Surrogate-model predictions

Q: What does ML-estimated r²SCAN+rVV10 give for CuZn (110)/B-terminated MgB₂ (0001) (remark: this method has passed no lab check, and failed one on pairs that react)?
A: The ideal work of separation (W_sep) is 3.51 J/m².

Q: What does ML-estimated r²SCAN+rVV10 give for InI (001) grown on RbCaF₃ (100)?
A: The separation work is 0.35 J/m².

Task: estimate the ML-estimated r²SCAN+rVV10 result for NiSb (0001) grown on RbErO₂ (10-14) (remark: this method failed a lab check: work of separation).
Answer: separation work 1.39 J/m²

Task: estimate the ML-estimated r²SCAN+rVV10 result for TaNi₂ (110) grown on LaCu₂ (0001).
Answer: separation work 3.51 J/m²

Q: What does ML-estimated r²SCAN+rVV10 give for ZrMo₂ (110) grown on TiRu (111)?
A: The separation work is 5.23 J/m².

Task: estimate the ML-estimated r²SCAN+rVV10 result for ZrTe₂ (0001) grown on CuInSe₂ (110) (remark: this method failed a lab check: work of separation).
Answer: separation work 0.22 J/m²

Q: What does ML-estimated r²SCAN+rVV10 give for Hf₂Te (001) grown on CoSi₂ (111)?
A: The separation work is 1.53 J/m².

Q: What does ML-estimated r²SCAN+rVV10 give for Fm-3m Co2MnSi(110) on P6/mmm YSi2(10-11)?
A: The separation work is 2.97 J/m².